Estimated by a model fitted to DFT

formula  functional  remark  work of separation (WoS) [J m⁻²]
Ti₂GaC(0001) [P6₃/mmc] covered by YSb(100) [Fm3̄m]  ML-predicted r²SCAN+rVV10  -  2.5
SrZn₂As₂(101̄1) [P3̄m1] covered by RuAl(100) [Pm3̄m]  ML-predicted r²SCAN+rVV10  this method failed a lab check: work of separation  3